Approximate values from a learned model for possibly hypothetical materials (not calculations)

compound & method & remark & hole barrier from the first layer into the second [eV] \\
\hline
Ga0.75Al0.25N/Al0.625In0.375N heterojunction, pseudomorphic on GaN(0001) & ML-HSE06 + SOC & this method failed a lab check & -0.25 \\
Al0.0625Ga0.9375As0.625P0.375/gallium phosphide heterojunction, pseudomorphic on GaAs(110) & ML-HSE06 + SOC & this method failed a lab check & 0.18 \\
In0.75Ga0.25As0.75Sb0.25/AlAs0.125Sb0.875 on GaSb(001) & ML-HSE06 + SOC & this method failed a lab check & 0.11 \\
Ga0.8125Al0.1875As/In0.5Ga0.5As0.75P0.25 heterojunction, pseudomorphic on InP(001) & ML-HSE06 + SOC & this method failed a lab check & 0.13 \\
InP0.9375As0.0625/Sn0.125Si0.875 heterojunction, pseudomorphic on InP(001) & ML-HSE06 + SOC & this method failed a lab check & -0.54 \\
Al0.125Ga0.875As0.5625Sb0.4375/In0.625Ga0.375P on InP(001) & ML-HSE06 + SOC & this method failed a lab check & 0.60 \\
Ga0.375In0.625As/Al0.5In0.5As heterojunction, pseudomorphic on InP(001) & ML-HSE06 + SOC & this method failed a lab check & 0.30 \\
In0.3125Ga0.6875As0.125Sb0.875/Al0.9375Ga0.0625Sb on GaAs0.25Sb0.75(001) & ML-HSE06 + SOC & this method failed a lab check & 0.43 \\